Formula & Space group & Theory & Bulk modulus K [GPa] \\
\hline
ordered Na$_{0.5}$Li$_{0.5}$NbN$_{2}$ & #155 & ML-r2SCAN & 107 \\
Rb2Y2MnGa6Au5 & P63/mmc & ML-r2SCAN & 50.5 \\